## Li₃SbNi₂O₆ [Pmc2₁, orthorhombic]
ML-HSE06 results
estimated band gap: 4.06 eV

## Na₅Ga₂O₅(NO₃) [P6̄2c, hexagonal]
ML-HSE06 results
estimated band gap: 3.00 eV

## AgHg₂InS₄ [Pmn2₁, orthorhombic]
ML-DD-r2SCANH with spin-orbit coupling results
estimated band gap: 1.10 eV

## ZnSiTeO₆ [P312, trigonal]
ML-HSE06 with spin-orbit coupling results
estimated band gap: 4.54 eV

## TaBTe [P3̄m1, trigonal]
ML-HSE06 results
estimated band gap: 0.00 eV

## Au₂HfO₅ [Fdd2, orthorhombic]
ML-HSE06 results
estimated band gap: 2.75 eV

## CeMgF₆ [R3̄, rhombohedral]
ML-HSE06 results
estimated band gap: 5.24 eV

## Ba₃SnRuSe₄S₂ [R3m, rhombohedral]
ML-HSE06 results
estimated band gap: 1.25 eV

## Y₃Ti₃O₈Se₂ [P2₁/m, monoclinic]
ML-HSE06 results
estimated band gap: 1.72 eV

## CaCO₃ [R3m, rhombohedral]
ML-G0W0 with spin-orbit coupling results
estimated band gap: 8.35 eV

## TiAu₆Cu₂ [C2/m, monoclinic]
ML-HSE06 results
estimated band gap: 0.00 eV

## Sc(NH₃)Cl₃ [P1̄, triclinic]
ML-HSE06 results
estimated band gap: 5.30 eV

## SrZn₂AgF₁₀ [Fm3̄m, cubic]
ML-HSE06 results
estimated band gap: 0.10 eV

## Tl₂LiNbS₄ [Fddd, orthorhombic]
ML-HSE06 results
estimated band gap: 2.78 eV

## C₁₄H₂₄LiP [Ccce, orthorhombic]
ML-HSE06 results
estimated band gap: 5.09 eV

## BaCaAl₂Ga₂Se₈ [I4̄, tetragonal]
ML-HSE06 results
estimated band gap: 3.32 eV

## Sm₃NS₃ [Pnma, orthorhombic]
ML-HSE06 results
remark: 4f levels left out
estimated band gap: 2.07 eV

## TiSr₄Ge₃O₁₂ [I4̄2d, tetragonal]
ML-DD-RSH-CAM with spin-orbit coupling results
estimated band gap: 6.86 eV

## Ca₂Mn₂Si₃ [C2/m, monoclinic]
ML-HSE06 results
estimated band gap: 0.00 eV

## RbCu₂TaSe₄ [Ama2, orthorhombic]
ML-HSE06 results
estimated band gap: 2.60 eV

## Na₂SiP₂ [Ibam, orthorhombic]
ML-HSE06 results
estimated band gap: 1.79 eV

## Mg₂NdNbO₆ [C2/m, monoclinic]
ML-HSE06 results
remark: 4f levels left out
estimated band gap: 5.00 eV

## Ba₂B₅O₉(OH) [P2₁/c, monoclinic]
an ML model of an optimally tuned hybrid with spin-orbit coupling results
estimated band gap: 8.51 eV

## Sr2HoCo2Ge2O10 [Cmcm]
ML-HSE06 results
remark: 4f levels left out
estimated band gap: 1.85 eV

## LiTiOF₃ [P2₁, monoclinic]
ML-HSE06 results
estimated band gap: 5.19 eV

## Sr3P14 [P21/c]
ML-HSE06 results
estimated band gap: 2.53 eV

## Bi6TeO6 [R-3]
ML-HSE06 results
estimated band gap: 0.07 eV

## CsPaAs₂ [R3̄m, rhombohedral]
ML-G0W0 with spin-orbit coupling results
estimated band gap: 1.72 eV

## Li₄BeBr₆ [Cc, monoclinic]
ML-HSE06 results
estimated band gap: 6.12 eV

## BaCdS2 [P3121]
ML-HSE06 results
estimated band gap: 2.98 eV

## Ac₅Mg₄Ga₁₅Pd₆ [C2, monoclinic]
ML-HSE06 results
estimated band gap: 0.00 eV

## BaLi₂SnS₄ [I222, orthorhombic]
ML-DD-RSH-CAM with spin-orbit coupling results
estimated band gap: 4.20 eV